Estimates for ideal, clean interfaces

ML-predicted r2SCAN+rVV10 predicts that LaCd (111) [Pm-3m]/LaRu₂ (111) [Fd-3m] has a work of interfacial separation of 2.98 J m-2. ML-predicted r2SCAN+rVV10 gives SiO₂ (110) [I-42d]/ZnTiO₃ (10-14) [R-3] a work of interfacial separation of 2.01 J m-2. ML-predicted r2SCAN+rVV10 gives Fm-3m YH2(111) on P-6m2 WC(10-10) a work of interfacial separation of 3.14 J m-2. ML-predicted r2SCAN+rVV10 predicts that Nd₂O₂Se (01-11) [P-3m1]/AgCl (100) [Fm-3m] has a work of interfacial separation of 0.92 J m-2. ML-predicted r2SCAN+rVV10 predicts that P63/mcm Ta5N6(10-10) on Im-3m W(110) has a work of interfacial separation of 4.49 J m-2. ML-predicted r2SCAN+rVV10 gives TiRu (110) [Pm-3m]/CoPt (100) [P4/mmm] a work of interfacial separation of 4.75 J m-2. ML-predicted r2SCAN+rVV10 gives HfC (100) [Fm-3m]/Bi₄Ge₃O₁₂ (100) [I-43d] (remark: this method failed a lab check: work of separation) a work of interfacial separation of 1.42 J m-2. ML-predicted r2SCAN+rVV10 gives FeB (210) [Pnma]/MgS (100) [Fm-3m] (remark: this method failed a lab check: work of separation) a work of interfacial separation of 0.66 J m-2. ML-predicted r2SCAN+rVV10 predicts that MgCN₂ (11-20) [R-3m]/BP (110) [F-43m] has a work of interfacial separation of 0.66 J m-2. ML-predicted r2SCAN+rVV10 predicts that Imm2 Cu2SnTe3(010) on Fdd2 Au2O3(010) (remark: this method failed a lab check: work of separation) has a work of interfacial separation of 1.34 J m-2. ML-predicted r2SCAN+rVV10 predicts that Pm-3m TiRu(110) on Fm-3m Au(110) has a work of interfacial separation of 3.37 J m-2. ML-predicted r2SCAN+rVV10 gives Co₂B (110) [I4/mcm]/La₂O₂S (0001) [P-3m1] (remark: this method failed a lab check: work of separation) a work of interfacial separation of 2.08 J m-2.